Surrogate-model predictions

orthorhombic NbB(111)/orthorhombic Ir3Si4(100) / ML-r²SCAN+rVV10 / W_sep: 4.3 J m⁻²
CuPd(110) coating on WSi2(001) (molybdenum disilicide structure) / ML-r²SCAN+rVV10 (remark: this method has passed no lab check, and failed one on pairs that react) / W_sep: 4 J m⁻²
WC-type MoP(0001)/pyrite-type PdSb2(100) / ML-r²SCAN+rVV10 / W_sep: 3 J m⁻²
tetragonal Nb4N5(100)/trigonal PtS2(0001) / ML-r²SCAN+rVV10 (remark: this method failed a lab check: work of separation) / W_sep: 1.1 J m⁻²
hexagonal MgTe(11-20)/rhombohedral CaCO3(10-14) / ML-r²SCAN+rVV10 / W_sep: 0.4 J m⁻²
cubic SrZrO3(110)/trigonal BaMg2Bi2(0001) / ML-r²SCAN+rVV10 / W_sep: 1.1 J m⁻²
P63/mmc AuSn(10-10) on R-3 Mo3Te4(11-20) / ML-r²SCAN+rVV10 / W_sep: 0.8 J m⁻²
Ir(001) on S-ended Ti2SC(0001) (211 MAX structure) / ML-r²SCAN+rVV10 (remark: this method has passed no lab check, and failed one on pairs that react) / W_sep: 2.7 J m⁻²
hexagonal TlInS2(0001)/hexagonal InGaO3(0001) / ML-r²SCAN+rVV10 / W_sep: 0.3 J m⁻²
orthorhombic Ru5Si3(100)/cubic SrHg(111) / ML-r²SCAN+rVV10 / W_sep: 2.4 J m⁻²
hexagonal Ru7B3(0001)/trigonal AgScSe2(10-10) / ML-r²SCAN+rVV10 (remark: this method failed a lab check: work of separation) / W_sep: 2.5 J m⁻²
P63/mmc Hf2S(10-10) on Fm-3m CaF2(111) / ML-r²SCAN+rVV10 (remark: this method failed a lab check: work of separation) / W_sep: 0.8 J m⁻²